According to ML-r²SCAN, the a-SiO2/a-HfO2 interface with P–In oxide interlayer (cation ratio 75:25) (remark: a learned potential made the glass; this method failed a lab check; the HfO2 is largely crystalline) has a threshold voltage shift of -0.386 V.